Surrogate-model predictions

theta-Al2O3 (C2/m), magnesium–potassium defect pair (Mg_Al–K_i) | estimated hybrid DFT (HSE06) | binding energy of the complex (isolated defects minus complex) for neutral defects 6.79 eV
4H-SiC (P63mc), aluminum–potassium defect pair (Al_C–K_i) | ML-predicted hybrid DFT (HSE06) | binding energy of the complex (isolated defects minus complex) for (Al_C-K_i)²⁺ formed from Al_C⁺ + K_i⁺ 0.15 eV